Machine-learning estimates, not calculations

| Formula | Method | Remark | Interfacial work of separation [J m-2] |
|---|---|---|---|
| monoclinic CuAl(10-1) on top of tetragonal BaTiO3(100) | ML-r2SCAN+rVV10 | this method failed a lab check: work of separation | 1.85 |
| monoclinic Nb2Se3(10-1) on top of hexagonal BaAgSb(0001) | ML-r2SCAN+rVV10 | this method failed a lab check: work of separation | 0.63 |
| hexagonal MoN(11-20) on top of cubic Laves phase NdPt2(111) | ML-r2SCAN+rVV10 | - | 3.75 |
| Al(111) on K-terminated cubic perovskite-structured KMgF3(001) | ML-r2SCAN+rVV10 | this method failed a lab check: a work of adhesion's change between two substrates | 0.31 |
| I4/mmm La2BiO2(103) on P63/mmc Ru(0001) | ML-r2SCAN+rVV10 | - | 2.11 |
| R-3 ZnPtF6(01-12) on R-3c Ga2O3(01-12) | ML-r2SCAN+rVV10 | - | 0.98 |
| α-Ti3SiC2(10-12) on top of cubic PdCu3(110) | ML-r2SCAN+rVV10 | - | 3.12 |
| Sr(001) on α-MoB-structured WB(110) | ML-r2SCAN+rVV10 | this method has passed no lab check, and failed one on pairs that react | 1.94 |
| Pt(001) on B-type pentoxide-structured Ta2O5(111) | ML-r2SCAN+rVV10 | this method failed a lab check: a work of adhesion's change between two substrates | 1.03 |
| tetragonal Nb5Te4(110) on top of hexagonal Mg(10-10) | ML-r2SCAN+rVV10 | - | 0.79 |
| hexagonal NbSi2(10-11) on top of H-phase Ti2AlN(0001) | ML-r2SCAN+rVV10 | - | 4.57 |
| cubic Laves phase PrMg2(110) on top of cubic Laves phase YNi2(110) | ML-r2SCAN+rVV10 | - | 2.86 |